Estimates, from a fitted model

Columns: ML-estimated highest phonon frequency [cm⁻¹]; ML-estimated Young's modulus [GPa]; ML-estimated shear modulus [GPa]
Tb₂MnMgO₆ is 673 219 87
Cs₂Si₂N₂SO₅ is 1482 41.0 16.2
InCd₁.₈₈Mg₀.₁₂ is 161 37.4 13.1
Al₀.₆₇Fe₁.₃₃O₃ is 759 235 86
HfPN3 is 1135 294 118
Cc Ge(Hg₂Te₃)₂ is 210 35.9 13.5
SrH₄O₃ is 3937 53 21.0
TaPO₄ is 1154 134 52
Ag₃TiCl₆ is 340 21.1 7.8
I4/mmm Sc₀.₉₅Mg₀.₀₅Ru₂P₂ is 474 254 98
P-1 VCrRuO7 is 945 80 31.2
Cs₂Mn₂P₂O₇F₂ is 1134 59 24.5
P6₃/m S₁₉Si₁₅ is 605 36.7 14.5
Pnma Mn₂PHO₅ is 2231 95 38.8
Rb₂PtBr₆ is 238 17.8 7.0
Pnma NaVS₂Cl₂ is 519 22.6 8.7
Al₀.₀₅₄₆Ga₁.₉₀₈Fe₁.₀₃₆₄O₄ is 738 187 70
Fm3̄m CsAlH₄ is 1795 13.9 5.7
BaS₂O₇ is 1310 32.9 13.4
Mg₃(AsO₄)₂ is 950 120 47.5
EuAl₄Tl₂Se₄S₄ is 506 37.1 14.7
Tb₂FeCoO₆ is 666 214 83
Mo₀.₉₆W₁.₀₄Se₄ is 344 86 35.9
Ge0.4Sn0.4Sr0.04Eu0.16Te is 174 45.2 18.1